Estimated by a model fitted to DFT

Ge-I, complex of a substitutional antimony atom and a substitutional carbon atom by ML-estimated HSE => E_bind (positive means attraction) for C_Ge (q = 0) + Sb_Ge (q = +1) + e⁻ -> (C_Ge–Sb_Ge) (q = 0) 0.06 eV
wurtzite GaN (P63mc), Hf on Ga's site next to interstitial Ga by ML-predicted HSE => E_bind (positive means attraction) for EF at the CBM 0.65 eV
monoclinic HfZrO4 (Pc), complex of sodium in an interstitial position and substitutional sodium on the zirconium site, chemically ordered alloy by ML-HSE => E_bind (positive means attraction) for Na_Zr (q = 0) + Na_i (q = +1) -> (Na_Zr–Na_i) (q = +1) 0.47 eV
c-In2O3, complex of sodium in an interstitial position and substitutional phosphorus on the indium site by ML-estimated HSE => E_bind (positive means attraction) for Fermi level at the host's own trapped hole's level -2.35 eV